| Formula | Symmetry | System | Functional | Remark | Transition level above valence band (+1/0) [eV] |
|---|---|---|---|---|---|
| cubic ScNiSb | No. 216 | Te<sub>Sb</sub> center | ML-r²SCAN with HSE06 band edges | further charges may be stable | 0.34 |
| triclinic RaGa<sub>2</sub>SiSe<sub>6</sub> | No. 1 | H<sub>i</sub> center | ML-r²SCAN+rVV10 with HSE06 band edges | further charges may be stable | 1.67 |
| cubic BaO | No. 225 | Cl<sub>O</sub> center | ML-DD-RSH-CAM | further charges may be stable | 4.38 |
| tetragonal Y<sub>2</sub>Ag<sub>2</sub>O<sub>2</sub>TeSe | No. 99 | V<sub>Se</sub> center | ML-HSE06 | further charges may be stable | 0.32 |
| Ga3AlP4 | I-42m | P on Al's site | ML-r²SCAN with HSE06 band edges | further charges may be stable | 1.41 |
| hexagonal AgAlO<sub>2</sub> | No. 194 | F<sub>O</sub> center | ML-r²SCAN with HSE06 band edges | further charges may be stable | 2.70 |
| GdYSc2Se4O2 | P-1 | Cl on O's site | ML-HSE06 | further charges may be stable | 2.07 |
| HfSiO4 | I41/a | Ru on Hf's site | ML-r²SCAN with HSE06 band edges | further charges may be stable | 1.46 |
| monoclinic CuAlSn<sub>2</sub>P<sub>4</sub> | No. 7 | P<sub>Sn</sub> center | ML-HSE06 | further charges may be stable | 1.08 |
| orthorhombic SiSe<sub>2</sub> | No. 72 | I<sub>Se</sub> center | ML-r²SCAN+rVV10 with HSE06 band edges | further charges may be stable | 1.53 |
| rhombohedral LaGaO<sub>3</sub> | No. 167 | Zr<sub>La</sub> center | ML-HSE06 | further charges may be stable | 4.82 |
| rhombohedral Ca<sub>2</sub>Mg(BO<sub>3</sub>)<sub>2</sub> | No. 166 | N<sub>O</sub> center | ML-DD-RSH-CAM | further charges may be stable | 1.90 |
| triclinic Rb<sub>2</sub>Sr<sub>2</sub>Si<sub>4</sub>H<sub>13</sub> | No. 1 | V<sub>H</sub> center | ML-HSE06 | further charges may be stable | 1.31 |
| tetragonal SrGe<sub>2</sub>As<sub>2</sub> | No. 105 | V<sub>Ge</sub> center | ML-DD-RSH-CAM | further charges may be stable | 0.01 |
| BaS3 | P-421m | interstitial H | ML-r²SCAN+rVV10 with HSE06 band edges | further charges may be stable | 0.86 |
| triclinic KCuO<sub>2</sub> | No. 1 | V<sub>O</sub> center | ML-HSE06 | further charges may be stable | 0.91 |